Estimated by a model fitted to DFT

Be substituting for Si and the N_O substitutional defect side by side in zircon, ZrSiO4 was studied in ML-estimated HSE06 (remark: shallow levels aren't counted), where its transition level above valence band (0/-1) equals 2.47 eV.

Within ML-HSE06, a nearest-neighbor pair of silicon on the oxygen site and a calcium atom occupying a hafnium site in polar orthorhombic HfO2 (remark: shallow levels aren't counted) is found to have a transition level above valence band (-2/-3) of 3.88 eV.